monoclinic ZnSb4Te7 [P2/m, no. 10], calculated at 300 K | ML-r2SCAN | phonon thermal conductivity of the isotopically pure crystal 0.8 W m-1 K-1
Y2O2(O2) [C2/m], V on Y's site | an ML model of the study of a defect (r2SCAN, against HSE06's band edges, with one trapped carrier's self-interaction removed) (remark: further charges may be stable) | E_form (mid-gap Fermi level, growth conditions favoring the defect) 2.2 eV
NaI [Fm-3m] | ML-HSE06 | electronic dielectric constant 3.2
amorphous Al59Ta41 oxide | ML-r2SCAN+rVV10 (remark: a learned potential made the glass) | energy of formation from the elements -3.1 eV/atom
monolayer phosphorene on NiAl(110) | ML-r2SCAN+rVV10 with HSE06 band edges (remark: this method failed a lab check) | n-type Schottky barrier height 0.5 eV
triclinic Sr10Eu4Y6O25 [P-1, no. 2] | ML-HSE06 | electronic dielectric constant 3.5
NaCuMnTe2 [P3m1] | ML-r2SCAN+rVV10 | predicted band gap 1.1 eV
tetragonal TmOCl [P4/nmm, no. 129] | ML-r2SCAN and r2SCAN+rVV10 | static k value 14
trigonal TaTiC [P3m1, no. 156] | an ML model of the bands' velocities (r2SCAN, with PBEsol's spin-orbit correction) | plasma energy ħω_p (r2SCAN) 3.8 eV
Zn0.0625Cd0.5625Mg0.375Te–CdTe heterointerface, strained to CdTe (001) | ML-HSE06+SOC (remark: this method failed a lab check) | barrier height for holes going from Zn0.0625Cd0.5625Mg0.375Te to CdTe -0.2 eV
cubic VNi3 [Pm-3m, no. 221], (211)-oriented surface | ML-r2SCAN | surface energy per unit area 2.6 J/m^2
fcc palladium, iridium dissolved at low concentration | ML-r2SCAN | enthalpy of dissolution of the solute from its elemental form 0.5 eV